Task: estimate the ML-DFT-r2SCAN result for the largely disordered Tl3Ni/a-HfO2 interface (remark: a learned potential made the glass).
Answer: unrelaxed work of separation 0.4 J/m²

Q: What does ML-DFT-r2SCAN give for the MgMo/a-ZrO2 interface, interfacial oxygen 4.5 nm⁻² (remark: a learned potential made the glass)?
A: The unrelaxed work of separation is 3.3 J/m².

Task: estimate the ML-DFT-r2SCAN result for the OsRh/a-ZrO2 interface (remark: a learned potential made the glass).
Answer: unrelaxed work of separation 2.0 J/m²

Q: What does ML-DFT-r2SCAN give for the W3Zr/a-HfSiO4 interface (remark: a learned potential made the glass)?
A: The unrelaxed work of separation is 2.2 J/m².

Task: estimate the ML-DFT-r2SCAN result for the ZnSi/a-SiO2 interface (remark: a learned potential made the glass).
Answer: unrelaxed work of separation 0.5 J/m²

Task: estimate the ML-DFT-r2SCAN result for the In3Zr/a-ZrO2 interface (remark: a learned potential made the glass).
Answer: unrelaxed work of separation 1.0 J/m²

Task: estimate the ML-DFT-r2SCAN result for the Ba3Tl/a-ZrO2 interface (remark: a learned potential made the glass).
Answer: unrelaxed work of separation 2.7 J/m²

Task: estimate the ML-DFT-r2SCAN result for the crystalline MoLa/a-HfO2 interface (remark: a learned potential made the glass).
Answer: unrelaxed work of separation 3.1 J/m²

Q: What does ML-DFT-r2SCAN give for crystalline Nb3ScN4 on amorphous Al2O3 with 4.5 O/nm² between them (remark: a learned potential made the glass)?
A: The unrelaxed work of separation is 3.9 J/m².

Task: estimate the ML-DFT-r2SCAN result for the PdW/a-HfSiO4 interface (remark: a learned potential made the glass).
Answer: unrelaxed work of separation 0.8 J/m²

Task: estimate the ML-DFT-r2SCAN result for the Zr3Sb/a-HfO2 interface (remark: a learned potential made the glass).
Answer: unrelaxed work of separation 2.5 J/m²

Q: What does ML-DFT-r2SCAN give for the FeHf/a-HfO2 interface (remark: a learned potential made the glass)?
A: The unrelaxed work of separation is 3.6 J/m².

Q: What does ML-DFT-r2SCAN give for crystalline WN on amorphous HfO2 (remark: a learned potential made the glass)?
A: The unrelaxed work of separation is 2.6 J/m².

Task: estimate the ML-DFT-r2SCAN result for crystalline NbZrN2 on amorphous Al2O3 with 7 O/nm² between them (remark: a learned potential made the glass).
Answer: unrelaxed work of separation 4.0 J/m²

Task: estimate the ML-DFT-r2SCAN result for the Mg3Ti/a-HfO2 interface (remark: a learned potential made the glass).
Answer: unrelaxed work of separation 2.0 J/m²

Q: What does ML-DFT-r2SCAN give for the Ta3Al/a-Al2O3 interface, interfacial oxygen 4.5 nm⁻² (remark: a learned potential made the glass)?
A: The unrelaxed work of separation is 2.4 J/m².

Task: estimate the ML-DFT-r2SCAN result for Ag3Pb on amorphous HfO2 (remark: a learned potential made the glass).
Answer: unrelaxed work of separation 0.4 J/m²

Q: What does ML-DFT-r2SCAN give for crystalline Hf3ZrN4 on amorphous HfSiO4 with 4.5 O/nm² between them (remark: a learned potential made the glass)?
A: The unrelaxed work of separation is 3.7 J/m².

Task: estimate the ML-DFT-r2SCAN result for the Zn3Ta/a-Al2O3 interface (remark: a learned potential made the glass).
Answer: unrelaxed work of separation 0.9 J/m²

Task: estimate the ML-DFT-r2SCAN result for the largely disordered Os3Ru/a-HfSiO4 interface, interfacial oxygen 7 nm⁻² (remark: a learned potential made the glass).
Answer: unrelaxed work of separation 0.8 J/m²

Task: estimate the ML-DFT-r2SCAN result for the Re3Ti/a-HfO2 interface (remark: a learned potential made the glass).
Answer: unrelaxed work of separation 3.4 J/m²

Q: What does ML-DFT-r2SCAN give for the crystalline WZrC2/a-HfO2 interface (remark: a learned potential made the glass)?
A: The unrelaxed work of separation is 1.9 J/m².

Q: What does ML-DFT-r2SCAN give for the BiTi/a-HfO2 interface, interfacial oxygen 4.5 nm⁻² (remark: a learned potential made the glass)?
A: The unrelaxed work of separation is 3.0 J/m².

Q: What does ML-DFT-r2SCAN give for the AgTi/a-SiO2 interface (remark: a learned potential made the glass)?
A: The unrelaxed work of separation is 0.7 J/m².

Q: What does ML-DFT-r2SCAN give for the crystalline Ti/a-HfSiO4 interface (remark: a learned potential made the glass)?
A: The unrelaxed work of separation is 3.6 J/m².

Task: estimate the ML-DFT-r2SCAN result for the crystalline W3Cr/a-HfO2 interface, interfacial oxygen 2 nm⁻² (remark: a learned potential made the glass).
Answer: unrelaxed work of separation 2.9 J/m²

Q: What does ML-DFT-r2SCAN give for the Mo3Cd/a-HfSiO4 interface (remark: a learned potential made the glass)?
A: The unrelaxed work of separation is 0.7 J/m².

Task: estimate the ML-DFT-r2SCAN result for the largely disordered Ag3Ru/a-SiO2 interface (remark: a learned potential made the glass).
Answer: unrelaxed work of separation 0.4 J/m²

Task: estimate the ML-DFT-r2SCAN result for largely disordered IrTi on amorphous Al2O3 with 7 O/nm² between them (remark: a learned potential made the glass).
Answer: unrelaxed work of separation 3.0 J/m²

Q: What does ML-DFT-r2SCAN give for the crystalline TaWN2/a-ZrO2 interface (remark: a learned potential made the glass)?
A: The unrelaxed work of separation is 1.4 J/m².

Q: What does ML-DFT-r2SCAN give for crystalline Ru3Pt on amorphous HfSiO4 (remark: a learned potential made the glass)?
A: The unrelaxed work of separation is 0.9 J/m².

Q: What does ML-DFT-r2SCAN give for the CoRe/a-ZrO2 interface (remark: a learned potential made the glass)?
A: The unrelaxed work of separation is 2.6 J/m².